ML estimates for real and hypothetical materials.

With ML-r2SCAN shifted to the HSE06 gap, we obtain for Na2Li4Cr4S2O21 in No. 164 an onset of direct absorption at 1 per μm of 3.98 eV.
Calculations on ScMgB5O10 in No. 14 with ML-r2SCAN shifted to the HSE06 gap yield an onset of direct absorption at 1 per μm of 6.92 eV.